Estimates for ideal, clean interfaces

* cubic TbHg(110) deposited on cubic AlP(100): ML-predicted r²SCAN+rVV10 (remark: this method failed a lab check: work of separation) interface separation energy 2.14 J/m2
* hexagonal Mg(101̄0) deposited on tetragonal Ir₃Si(001): ML-predicted r²SCAN+rVV10 interface separation energy 3.84 J/m2
* tetragonal Mo₂B(001) deposited on rhombohedral CdCN₂(011̄2): ML-predicted r²SCAN+rVV10 (remark: this method failed a lab check: work of separation) interface separation energy 2.14 J/m2
* orthorhombic ZrGe₂(001) deposited on tetragonal BiOF(001): ML-predicted r²SCAN+rVV10 (remark: this method failed a lab check: work of separation) interface separation energy 1.02 J/m2